A fitted model's guesses (not calculations).

According to ML-r2SCAN, a monoclinic TaTi5O12(0 0 1) slab (space group C2/m) has a surface energy of 0.92 J m-2.
According to ML-r2SCAN, a monoclinic Ti6SiN4(1 0 0) slab (space group C2/m) has a surface energy of 1.95 J m-2.
At the ML-r2SCAN level, a tetragonal Ca2GeZnS4(1 0 3) slab (space group I-42m) shows a surface energy of 0.38 J m-2.
According to ML-r2SCAN, the (001) surface of Sr6Zn2AgSn9 (space group P4/mmm) has a surface energy of 0.59 J m-2.
At the ML-r2SCAN level, a tetragonal Zn2AsSe(1 0 0) slab (space group P4/mmm) shows a surface energy of 0.32 J m-2.
At the ML-r2SCAN level, a monoclinic Sn3Ta2Ti4C3(1 0 -1) slab (space group C2/c) shows a surface energy of 1.68 J m-2.
According to ML-r2SCAN, a tetragonal Ir9CoTi2(1 1 0) slab (space group P4/mmm) has a surface energy of 2.87 J m-2.
According to ML-r2SCAN, the (2 1 0) facet of cubic Sr2AlTaO6 (strontium aluminum tantalate) (space group Fm-3m) has a surface energy of 1.60 J m-2.
According to ML-r2SCAN, the (0001) surface of KErSe2 (space group R-3m) has a surface energy of 0.51 J m-2.
At the ML-r2SCAN level, a tetragonal RhCoSi(0 0 1) slab (space group I-4m2) shows a surface energy of 2.03 J m-2.
According to ML-r2SCAN, an orthorhombic AuCo6S8(0 1 0) slab (space group Immm) has a surface energy of 0.68 J m-2.
According to ML-r2SCAN, a cubic Ho16LiP15(2 1 1) slab (space group Im-3m) has a surface energy of 1.23 J m-2.
According to ML-r2SCAN+rVV10, a hexagonal Ba3Sr(10-13) slab (space group P63/mmc) has a surface energy of 0.38 J m-2.
At the ML-r2SCAN level, a rhombohedral Lu4Hf2Sc3N3(0001) slab (space group R-3m) shows a surface energy of 1.43 J m-2.
At the ML-r2SCAN level, a monoclinic GaMn3NaO8(1 0 0) slab (space group P21) shows a surface energy of 0.74 J m-2.
According to ML-r2SCAN, a monoclinic TlMgB3C2O10(1 1 -1) slab (space group P21/c) has a surface energy of 0.37 J m-2.